Task: estimate the ML-DFT (r2SCAN) result for ScSnTe (P4/nmm).
Answer: B0 65 GPa

Task: estimate the ML-DFT (r2SCAN) result for La4Hf3In2S6N6 (I41/acd).
Answer: B0 104 GPa

Q: What does ML-DFT (r2SCAN) give for RbClF2 (R-3m)?
A: The B0 is 21.4 GPa.

Q: What does ML-r2SCAN+rVV10 give for MgAlIO₆ (P3̄1c)?
A: The B0 is 139 GPa.

Q: What does ML-DFT (r2SCAN) give for Fe₇CoSi₆ (Pmm2)?
A: The B0 is 198 GPa.

Q: What does ML-DFT (r2SCAN) give for K4GdSiP3O13 (P-1)?
A: The B0 is 48.8 GPa.

Q: What does ML-DFT (r2SCAN) give for CdAg₃ (I4/mmm)?
A: The B0 is 95 GPa.

Task: estimate the ML-DFT (r2SCAN) result for Ni₃Ir₂Zn (P1̄).
Answer: B0 238 GPa

Q: What does ML-DFT (r2SCAN) give for Zn2FeGe3C3 (P4/m)?
A: The B0 is 131 GPa.

Q: What does ML-DFT (r2SCAN) give for NpPt2 (Fd-3m)?
A: The B0 is 171 GPa.

Task: estimate the ML-DFT (PBEsol) result for BaSn₂Sb (Cm).
Answer: B0 36.3 GPa

Task: estimate the ML-r2SCAN+rVV10 result for Sc₂PSe (R3̄m).
Answer: B0 97 GPa